Surrogate-model predictions

| Formula | Case | Theory | Remark | Transition level above valence band (+1/-1) [eV] |
|---|---|---|---|---|
| monoclinic HfO2 | nearest-neighbor pair of a Na interstitial and Ba at a Hf site | surrogate HSE06 | shallow levels aren't counted | 1.39 |